Surrogate-model predictions

low quartz (SiO2), Be on Si's site next to a vacancy of Si by ML-HSE06 -> binding energy associated with Be_Si(-2) + v_Si(-4) → Be_Si–v_Si(-6) -3.25 eV
zinc-blende SiGe [F-43m], 1NN complex of substitutional Be on the Si site with substitutional P on the Si site, an ordered alloy by ML-predicted HSE06 -> binding energy for all-neutral constituents 1.68 eV
polar orthorhombic HfO2, diffusing Si interstitials with charge +2 by ML-estimated HSE06 -> long-range migration barrier 1.9 eV
diamond cubic Si [Fd-3m], Co interstitial and a single Ag atom replacing Si side by side by ML-HSE06 -> binding energy (positive if they attract) (Ag_Si(0) + Co_i(+1) → Ag_Si–Co_i(+1)) 0.7 eV
wurtzite ZnO, extra Cl atom between lattice sites as a nearest neighbour of a single N atom replacing O by surrogate HSE06 -> energy gain upon N_O(+3) + Cl_i(+1) → N_O–Cl_i(+4) -0.86 eV
4H-SiC, Cl_Si-Ti_Si complex by ML-HSE06 -> binding energy of the pair in charge state -2 0.65 eV
wurtzite AlN [P63mc], substitutional Mn on the Al site in the first coordination shell of interstitial C by ML-estimated HSE06 -> binding energy (positive if they attract) (Fermi level at the conduction band's bottom) -0.54 eV
α-GaN, Ba_Ga-In_Ga complex by ML-estimated HSE06 (remark: shallow levels aren't counted) -> ε(0/-1) referenced to the valence band edge 1.06 eV
α-Al2O3, nearest-neighbour configuration of Be at a site normally held by Al and the Ag-on-Al substitution by estimated HSE06 -> charge-conserving binding energy for Ag_Al(0) + Be_Al(-1) → Ag_Al–Be_Al(-1) 0.77 eV
ZrO2 [P21/c], Re on interstitial sites carrying total charge +3, monoclinic by estimated HSE06 -> activation energy for migration 3.01 eV
molybdenite (MoS2) [P63/mmc], complex of Si substituting for S and Nb on the Mo sublattice at nearest-neighbour separation by estimated HSE06 -> binding energy (positive if they attract) (Nb_Mo(-1) + Si_S(0) → Nb_Mo–Si_S(-1)) -0.11 eV
ZB GaAs, Cu replacing a Ga atom paired with a Mn interstitial by ML-predicted HSE06 (remark: shallow levels aren't counted) -> transition level below conduction band (0/-1) 0.48 eV
HfZrO4 [Pc], W at a Hf site beside Ge in place of one Zr atom, an ordered alloy by ML-HSE06 -> binding energy (positive if they attract) (Ge_Zr(-2) + W_Hf(-4) → Ge_Zr–W_Hf(-6)) -0.66 eV
tetragonal SrTiO3, nearest-neighbor pair of In in place of one Ti atom and Fe on the Ti site by ML-HSE06 -> binding energy, neutral complex from neutral partners 0.61 eV
β-Ga2O3, first-neighbour pair formed by one Na atom in an interstitial position and a single N interstitial by surrogate HSE06 -> binding energy for E_F pinned at the conduction band's bottom 0.92 eV
hexagonal La2O3 [P-3m1], nearest-neighbour configuration of one Na atom in an interstitial position and the O interstitial by ML-HSE06 (remark: shallow levels aren't counted) -> E_C − ε(+1/-1) 3.31 eV